Estimates, from a fitted model

Columns: ML-estimated bulk modulus B [GPa]; ML-estimated highest optical phonon frequency [THz]; ML-estimated Debye temperature [kelvins]
Cd0.68Be0.32Te | 48 13.4 189
KFe1.83Co0.17As2 | 42 9.26 233
TiH8I6N2 | 11 63.8 150
K3.6Na0.4Ge23 | 52 8.39 273
Ta3La4 | 54 5.21 160
Ce2InN3 | 140 16.3 375
Hf4P3 | 160 11.1 327
Ag2CoF6Li | 53 17.0 255